Estimates, from a fitted model

Columns: ML-estimated indentation hardness [gigapascals]; ML-estimated compression modulus [GPa]; ML-estimated formation energy [eV/atom]; ML-estimated thermal conductivity [W/mK]
Ni<sub>3</sub>Sb<sub>2</sub>: 4.59, 130, -0.28, 23.6
Ta0.14V0.86C: 32.0, 290, -0.57, 25.2
P11Rh2: 11.3, 130, -0.44, 13.1
TiHfLa: 1.84, 56, -0.01, 6.9
C<sub>3</sub>CrVW (Fm-3m, #225): 22.5, 320, -0.25, 15.8
Cd<sub>11</sub>Ti<sub>2</sub>: 1.69, 70, -0.05, 26.0
Ni0.83Zn0.17: 2.23, 170, -0.13, 80
Y<sub>1.5</sub>La<sub>0.5</sub>Ir<sub>2</sub>O<sub>7</sub>: 11.7, 190, -2.30, 3.46
TaRh3C: 6.1, 260, -0.40, 9.1
ScV6W6: 7.8, 230, -0.03, 31.6
Ta<sub>3</sub>Se<sub>5</sub>: 3.58, 67, -0.89, 2.90
Hf<sub>3</sub>GeC<sub>2</sub>: 4.68, 200, -1.00, 28.4
Au<sub>6</sub>Si<sub>5</sub>: 4.14, 120, -0.04, 29.7
InLu<sub>2</sub>Te<sub>4</sub>: 1.94, 37, -1.14, 0.97
Pt<sub>0.1</sub>Ti<sub>0.9</sub>O<sub>2</sub>: 8.8, 200, -3.02, 4.40
Cr<sub>2</sub>Te: 2.91, 73, -0.17, 4.03
PrB<sub>2</sub>: 11.6, 140, -0.56, 28.2
In<sub>5</sub>O<sub>12</sub>Tb<sub>3</sub>: 10.1, 160, -2.68, 6.1
NdSbW<sub>3</sub>O<sub>13</sub>: 6.6, 90, -2.36, 1.68
BrGeNb: 3.32, 45, -0.73, 4.40
K<sub>2</sub>CdBiS<sub>4</sub>H: 1.14, 22, -0.81, 0.61
Be<sub>2</sub>YbP<sub>2</sub>: 8.5, 90, -0.90, 8.0
Ta<sub>5</sub>Ag<sub>3</sub>O<sub>14</sub>: 7.0, 170, -2.49, 2.38
ZnHO<sub>2</sub>: 3.15, 54, -1.31, 6.0
LaN<sub>5</sub>Ta<sub>4</sub>: 18.6, 260, -1.36, 18.8
Si2P: 8.2, 56, -0.18, 33.1
Zn<sub>10</sub>NiSi<sub>8</sub>Rh<sub>18</sub>: 7.7, 200, -0.72, 37.8
Zn<sub>2</sub>Ge: 3.63, 71, -0.04, 21.4
Zn0.39Fe0.61Cu2GeSe4: 2.76, 65, -0.37, 2.04
Sn<sub>2</sub>RuLu<sub>2</sub> (I4/mmm, #139): 4.43, 90, -0.70, 4.85
Al<sub>2</sub>Er<sub>7</sub>Te<sub>2</sub>: 3.72, 61, -0.77, 3.36
Re<sub>4</sub>BaGe<sub>7</sub>: 7.8, 140, -0.18, 4.18